Learned estimates of DFT results for possibly hypothetical materials (not calculations):

Compound & Symmetry & Theory & Remark & Result \\
\hline
BaZrSe3 & Pnma & ML-r²SCAN & - & optical dielectric constant calculated with r2SCAN 9.4 \\
amorphous Hf87Al13 oxynitride with 25% N & - & ML-r2SCAN+rVV10 & a learned potential made the glass & formation energy -3.14 eV atom⁻¹ \\